Task: estimate the ML-r2SCAN+rVV10 result for the orthorhombic Zr₂₁Sn₃O₈(100) surface (Pmm2).
Answer: work function φ 3.6 eV

Task: estimate the ML-r2SCAN+rVV10 result for bilayer Cs2Sn(OH)6 (remark: this method failed a lab check).
Answer: separation work 0.41 J/m2

Task: estimate the ML-HSE06+SOC result for the AlₓGa₁₋ₓSb (x = 0.6875)/In₀.₈₇₅Al₀.₁₂₅P₀.₆₈₇₅Sb₀.₃₁₂₅ interface, coherently strained to (110)-oriented ZnTe (remark: this method failed a lab check).
Answer: valence band offset (Al₀.₆₈₇₅Ga₀.₃₁₂₅Sb relative to In₀.₈₇₅Al₀.₁₂₅P₀.₆₈₇₅Sb₀.₃₁₂₅) 0.3 eV

Q: What does ML-r2SCAN+D3 give for amorphous As61Ga13S10Te16 (remark: a learned potential made the glass)?
A: The formation energy per atom is 0.0 eV per atom.

Task: estimate the ML-r2SCANh result for rhombohedral Y₃Bi₁₂IrO₂₄ (R3̄).
Answer: optical dielectric constant 5.3

Task: estimate the ML-r2SCAN+U and HSE06 result for monoclinic Ba₂RuO₂Se₂ (C2/m).
Answer: low-frequency dielectric constant 15

Q: What does ML-r2SCAN give for orthorhombic ScIrLa₂ (Pnma)?
A: The Drude plasma energy ħΩ_p is 1.8 eV.

Q: What does ML-HSE06 give for Na2TcBr6 (Fm-3m)?
A: The predicted E_gap is 2.4 eV.

Q: What does ML-r2SCANh give for LiIO4 (Cm) (remark: without LO-TO splitting)?
A: The highest Γ-point phonon frequency is 906 cm-1.

Task: estimate the ML-HSE06+SOC result for Ge0.9375Sn0.0625/Si0.9375Ge0.0625 on Si0.75Ge0.25(110) (remark: this method failed a lab check).
Answer: valence band offset (Ge₀.₉₃₇₅Sn₀.₀₆₂₅ relative to Si₀.₉₃₇₅Ge₀.₀₆₂₅) 1.1 eV

Q: What does ML-r2SCAN give for orthorhombic Nd₃Si₂O₈Cl (Pnma)?
A: The effective mass of electrons is 1.2 m0.

Q: What does ML-HSE06 give for LiBa3TaO6 (R-3c)?
A: The predicted E_gap is 5.0 eV.

Q: What does ML-HSE06 give for triclinic Se₁₃H₁₀O₃S₄ (P1̄)?
A: The predicted E_gap is 2.3 eV.

Task: estimate the ML-r2SCAN+rVV10 result for trigonal NiCrTe (P3̄m1).
Answer: formation energy from the elements -0.2 eV per atom

Q: What does ML-r2SCAN give for rhombohedral La₂MgMn₄Sn₃ (R3m)?
A: The compression modulus is 62 GPa.

Q: What does ML-r2SCAN with HSE06 band edges give for Nb on O's site in GaAl7O12 (R-3) (in the growth that favours it most) (remark: further charges may be stable)?
A: The formation energy (EF = Eg/2) is 6.8 eV.

Task: estimate the ML-r2SCAN result for orthorhombic K₂NiO₂ (Immm).
Answer: formation energy from the elements -1.3 eV per atom

Task: estimate the ML-r2SCAN result for silicon(110) contacted by Ti₂AlC.
Answer: interfacial energy per unit area (γ_int) -0.4 J/m2

Task: estimate the ML-HSE06 result for the monoclinic Y₂AlCrO₆(113̄) surface (P2₁/c) (from the bulk band edges).
Answer: E_vac − E_VBM 6.8 eV

Q: What does ML-r2SCAN with HSE06 band edges give for chlorine incorporated on the oxygen sublattice (Cl_O) in calcium ferrite-type SrSc₂O₄ (in the growth that favours it most) (remark: further charges may be stable)?
A: The formation energy (EF = Eg/2) is 0.9 eV.

Q: What does ML-r2SCAN give for tetragonal Co₅InAl₂ (I4/mmm)?
A: The compression modulus is 165 GPa.

Q: What does ML-r2SCAN with HSE06 band edges give for WIr3 on O-terminated diamond(001) (remark: this method failed a lab check)?
A: The electron Schottky barrier is 3.3 eV.

Task: estimate the ML-r2SCAN+rVV10 with HSE06 band edges result for the xenon difluoride (101)/InGaP₂(100) [zincblende (110)] heterointerface.
Answer: valence band offset (XeF₂ relative to InGaP₂) -1.8 eV

Q: What does an ML model of a dielectric-dependent hybrid+SOC give for the BiGaO₃/silver tantalate interface, coherently strained to (001)-oriented BaSn₀.₅Ge₀.₅O₃ (remark: this method failed a lab check)?
A: The conduction band offset (AgTaO₃ relative to BiGaO₃) is 0.0 eV.

Q: What does ML-r2SCAN give for tetragonal NaLiBaGeS₄ (I4̄)?
A: The effective mass (holes) is 1.3 m0.

Q: What does ML-r2SCAN give for amorphous SiO₂/HfO₂ with a mixed-oxide dipole layer (75% Ra, 25% La) (remark: a learned potential made the glass; this method failed a lab check; the HfO2 is largely crystalline)?
A: The change in threshold voltage is -1.02 V.

Q: What does ML-r2SCAN give for amorphous Se₉₀Te₁₀ (remark: a learned potential made the glass)?
A: The static k value is 10.

Q: What does ML-r2SCAN give for orthorhombic Ca₂Mg₅Ag₄ (Fmmm)?
A: The shear modulus μ is 19 GPa.

Task: estimate the ML-HSE06 result for triclinic C₁₅H₁₃ClAl₄O (P1̄).
Answer: predicted E_gap 3.5 eV

Q: What does ML-r2SCAN give for monoclinic C₈H₄Cu₃N₇ (C2/c) (remark: without LO-TO splitting)?
A: The highest Γ-point phonon frequency is 3124 cm-1.

Task: estimate the ML-r2SCAN result for the triclinic La₃Al₈Re₃C₉(021̄) surface (P1̄).
Answer: work function φ 3.5 eV

Q: What does ML-r2SCAN give for the cubic LiSrP(211) surface (F4̄3m)?
A: The specific surface energy is 0.7 J/m2.